Machine-learning estimates, not calculations

zinc-blende ZnS, nearest-neighbour pair of the P_Zn substitutional defect and P on the S sublattice by surrogate HSE06 → binding energy (positive if they attract) (P_S(+1) + P_Zn(+1) → P_S–P_Zn(+2)) 0.64 eV
rhombohedral LaAlO3, Mo_i [+2] by ML-r2SCAN → migration enthalpy 1.6 eV
wurtzite GaN, nearest-neighbour pair of Mg on the Ga sublattice and one Te atom in place of a host N atom by estimated HSE06 (remark: shallow levels aren't counted) → transition level above valence band (+3/+2) 0.12 eV
BN (F-43m), Se migration by the vacancy mechanism, zinc-blende, on N's site, paired with a vacancy of N, charge 0 by estimated HSE06 → hopping barrier for long-range diffusion 6.62 eV